Machine-learning estimates, not calculations

formula  space group  case  theory  result
HfO2  P21/c  migration of interstitial Mn, monoclinic, charge 0  estimated r2SCAN  energy barrier for diffusion (excluding formation) 2.64 eV
Al2O3  C2/m  interstitial Co diffusion, θ-phase, charge +1  surrogate r2SCAN  diffusion barrier 0.28 eV
C  -  Ru on C moving with a neighbouring V_C [0], diamond-cubic  surrogate HSE06  migration energy 8.11 eV
zinc-blende ZnS  -  Al_Zn-V_Zn pair [-1]  ML-estimated HSE06  activation energy for migration 1.64 eV
GaP  F-43m  +3 state of P-site F with an adjacent P vacancy, zinc-blende  ML-r2SCAN  activation energy for migration 2.37 eV
La2O3  -  -1 state of Br_int, hexagonal  surrogate r2SCAN  migration barrier 0.98 eV
LaAlO3  -  Zr in interstitial configuration in the +2 charge state, rhombohedral  estimated r2SCAN  migration barrier 1.85 eV
TaC  Fm-3m  Ge substituting Ta and migrating via a Ta vacancy, rock-salt  ML-r2SCAN  long-range migration barrier 4.61 eV
AlN  P63mc  Si migration by the interstitial mechanism, wurtzite, charge -2  estimated HSE06  kinetic barrier to long-range diffusion 1.37 eV
Nb  Im-3m  interstitial B, bcc  ML-r2SCAN  migration enthalpy 0.92 eV
Si  Fd-3m  Cr interstitial in the +3 charge state, diamond-cubic  surrogate r2SCAN  migration energy 1.32 eV
4H-SiC  -  substitutional In on the Si sublattice diffusing with a Si vacancy in charge state +1  estimated r2SCAN  migration barrier 6.33 eV
MoS2  P63/mmc  W migration by the interstitial mechanism, bulk 2H, charge +2  ML-predicted HSE06  migration energy 1.52 eV
TiN  Fm-3m  Lu_N bound to a nearest-neighbour N vacancy, rock-salt  ML-r2SCAN  migration barrier 3.75 eV
wurtzite GaN  -  interstitially diffusing O, q = -2  ML-HSE06  migration barrier 1.65 eV
Si2N2O  Cmc21  Se interstitial, q = +1, orthorhombic  ML-estimated r2SCAN  activation energy for migration 0.7 eV
Pt  -  Cr_Pt–V_Pt complex, fcc  ML-r2SCAN  hopping barrier for long-range diffusion 1.24 eV
rock-salt ZrN  -  N-site Mg with an adjacent N vacancy  estimated r2SCAN  diffusion barrier 3.76 eV
ZnO  P63mc  silver migration by the interstitial mechanism, wurtzite, charge +2  estimated r2SCAN  migration barrier 0.55 eV
Ga2O3  C2/m  C hopping via vacancies, β-phase, on O's site, paired with a vacancy of O, charge +2  ML-predicted r2SCAN  migration enthalpy 2.14 eV
germanium  -  interstitial K with charge +1  ML-predicted r2SCAN  rate-limiting migration barrier 1.31 eV
Cu2O  Pn-3m  interstitial As diffusion, cuprite, charge +1  estimated r2SCAN  rate-limiting migration barrier 0.72 eV
zinc-blende ZnSe  -  +1 state of In interstitial  estimated r2SCAN  hopping barrier for long-range diffusion 0.95 eV
Sc2O3  -  C in interstitial configuration with charge 0, bixbyite  ML-r2SCAN  migration barrier 2.16 eV
rhombohedral YOF  -  diffusing Be interstitials in the +2 charge state  ML-HSE06  migration barrier 1.12 eV
TiO2  I41/amd  Ta_int(+5), anatase  ML-HSE06  energy barrier for diffusion (excluding formation) 2.43 eV
MgO  -  mobile interstitial Co with charge +3, rock-salt  estimated r2SCAN  hopping barrier for long-range diffusion 1.01 eV
GaSb  -  Hf in interstitial configuration carrying total charge +4, zinc-blende  surrogate r2SCAN  hopping barrier for long-range diffusion 1.82 eV
zinc-blende AlAs  -  +3 state of I(As) diffusing via V(As)  ML-r2SCAN  energy barrier for diffusion (excluding formation) 2.58 eV
ZrO2  -  interstitially diffusing Ti [+1], monoclinic  ML-predicted r2SCAN  energy barrier for diffusion (excluding formation) 2.66 eV
LiTaO3  R3c  Fe migration by the interstitial mechanism, rhombohedral, charge +3  ML-estimated r2SCAN  migration barrier 1.91 eV
Ru  P63/mmc  F migration by the vacancy mechanism, hcp, on Ru's site, paired with a vacancy of Ru  ML-estimated r2SCAN  rate-limiting migration barrier 1.5 eV